These calculated values have been blurred a little, so none is exact

| crystal | system | theory | -1/-2 transition level relative to the CBM (downward) [eV] |
|---|---|---|---|
| ferroelectric orthorhombic HfO2 | Sr_Hf-Sr_Hf complex | approximate HSE06 | 4.63 |